Predictions of a model fitted to DFT:

RbAsF6 (space group R-3) by ML-r2SCAN → birefringence 0.011
Ca4Hf3O10 (space group I4/mmm) by ML-r2SCAN → birefringence 0.016
BaTi2Al2Bi4O14 (space group C2) by ML-HSE06 → birefringence 0.095
AgCuAsO4 (space group P-1) by ML-HSE06 → birefringence 0.115
Mo₂CaO₄ (space group I4₁/amd) by ML-HSE06 → birefringence 0.166
ZnMgAu4O8 (space group P21/m) by ML-HSE06, of the electrons alone, at long wavelengths → birefringence 0.478
Sc2ZnS4 (space group R-3m) by ML-r2SCAN → birefringence 0.102
Dy3TaO7 (space group C2221) by ML-r2SCAN → birefringence 0.046
KLaSe2 (space group R-3m) by ML-r2SCAN and r2SCAN+rVV10 → birefringence 0.302
TaMgNaAsO₈ (space group P1̄) by ML-r2SCAN and HSE06 → birefringence 0.146
Ag2Ga2Se3S (space group C2) by ML-HSE06 → birefringence 0.055
Al4Hf3O12 (space group P-1) by ML-r2SCAN, of the electrons alone, at long wavelengths → birefringence 0.044
V₂TeWO₁₀ (space group Pna2₁) by ML-r2SCAN+U and HSE06 → birefringence 0.188
Ga₃CdAsS₄ (space group R3m) by ML-r2SCAN, of the electrons alone, at long wavelengths → birefringence 0.045
CaBa₂P₂ (space group Cmc2₁) by ML-r2SCAN and r2SCAN+rVV10 → birefringence 0.065
Zn4TeSeS2 (space group I-42m) by ML-HSE06 → birefringence 0.006
Sr₂Ta₆O₂₁Te₂ (space group C2/m) by ML-r2SCAN → birefringence 0.125
Ba₂Nb₆O₂₁Se₂ (space group C2/m) by ML-HSE06 → birefringence 0.132
CrInO₃ (space group R3m) by ML-r2SCAN → birefringence 0.055
Ti₄Na₄AsP₇O₂₈ (space group P2₁/c) by ML-r2SCAN+U and HSE06 → birefringence 0.047
Sc₂GeO₅ (space group Amm2) by ML-r2SCAN, of the electrons alone, at long wavelengths → birefringence 0.034
Zn3Ti4(PO4)6 (space group P-1) by ML-HSE06 → birefringence 0.054
Bi₆Ca₈Mg (space group Pmma) by ML-r2SCAN and r2SCAN+rVV10 → birefringence 0.095
WBaF₇ (space group P2₁/m) by ML-HSE06 → birefringence 0.023